Properties predicted by machine learning for possibly hypothetical materials (not simulated directly).

We ran ML-r2SCAN on orthorhombic CaCu3Pt2Sn2O12 (space group Pmmn, No. 59) and found that its cohesive energy is 4.57 eV/atom.
We ran ML-r2SCAN+rVV10 on orthorhombic RbGdMnSe3 (space group Cmcm, No. 63) and found that its cohesive energy is 4.44 eV/atom.